Surrogate-model predictions for known or invented materials:

Fm-3m Ni (100) grown on C2/m CuAl (11-2) by ML-r2SCAN+rVV10 (remark: this method failed a lab check) → work of separation (WoS) 4.3 J/m2
a-Si0.38La0.36Y0.16Ti0.1OxNy (N/(N+O) = 0.31) by ML-HSE (remark: a learned potential made the glass) → predicted band gap (tail states included) 3.7 eV
RbKPb2As2 (P3m1) by ML-r2SCAN+rVV10 → electron effective mass 0.3 m0
amorphous Fe86Ta10Y4 by ML-r²SCAN (remark: a learned potential made the glass) → ρ 8.7 g/cm3
B33Cu8W59 amorphous alloy by ML-r²SCAN (remark: a learned potential made the glass) → ρ 15.7 g/cm3
Y2Pt2Cu (I-42m) by ML-r²SCAN → intraband plasma frequency 3.2 eV
BaGdCuSi2SeS5 (Cmcm), Gd_i migration, ion charge: 1, path: the easiest by ML-r2SCAN on a learned potential's paths → migration barrier 1.2 eV
a-Al0.38Y0.36Ta0.26O1.76 by ML-r²SCAN (remark: a learned potential made the glass) → DC dielectric constant 15
La2Lu4Ir2Ru (P3m1) by ML-r²SCAN → shear modulus μ 26 GPa
amorphous Fe69B28Si3 by ML-r²SCAN (remark: a learned potential made the glass) → ρ 7.1 g/cm3
interface of MgSSe (87.5% Se) with Al0.75Ga0.25As0.4375Sb0.5625 grown on In0.75Al0.25As(001) by ML-HSE06 + spin-orbit coupling (remark: this method failed a lab check) → VBO (MgS0.125Se0.875 − Al0.75Ga0.25As0.4375Sb0.5625) -2.1 eV
Fe3AlGe2 (Cmmm) by ML-r²SCAN → E_form 0.0 eV/atom